ML GeS supported on TaS2
functional: ML-r2SCAN+rVV10 with HSE06 band edges
remark: this method failed a lab check
Ec − EF at the interface: 2.23 eV

Bi2Ca2Sr (space group P-3m1, No. 164)
functional: ML-DFT-HSE06
high-frequency dielectric constant ε∞: 8.1

Ga3AlSb4 (space group P-43m), interstitial H
functional: an ML model of the study of a defect (r2SCAN+rVV10, against HSE06's band edges)
remark: further charges may be stable
defect formation energy (DFE) with EF at the center of the band gap, under defect-favoring growth conditions: 1.93 eV

Y7O6N3 (space group P-31m, No. 162)
functional: ML-DFT-r2SCAN
elastic shear modulus: 75 GPa